Estimates, from a fitted model

# ML-estimated characteristic Debye temperature [K]
Ti2OS = 510
HfBa2 = 114
YInBi = 181
Co6CuMo6 = 445
NbAlRu1.96Ce0.04 = 469
Hf2V2.85Si1.15 = 342
Tm3Co5O12 = 503
FBr = 144
Immm HoIn2Ir = 210
Al3GaCo3.8Ir0.2 = 550
ZrZnRu = 322
LaV3Ru4O12 = 491
Mn1.66Fe0.34GeC = 467
Eu5Rh = 127
MgGeTeSe = 211
Sm26Ti8In9 = 197
ErCu4Pt2 = 276
Sr2NdCu2GaO7 = 416
YbCd5Te = 180
BaBi2As2 = 156
NiTi4Te8 = 220
YbHg2Pb = 118
Nd0.15Hf0.85NbTiVZr = 209
TaCu2.4Ag0.6Se4 = 199
TaAlB = 509
C2/c K3GeO3 = 311
Cu0.88Nb3O0.23N3.77 = 504
Fe1.01Co0.495Cu0.4752Pd0.0198 = 378
CaMo2Si2C = 452
Ta3Bi4Pd3 = 170
Pm-3n Yb3Pt = 137
Pb0.12Si0.28Sn0.4Bi0.2Te = 156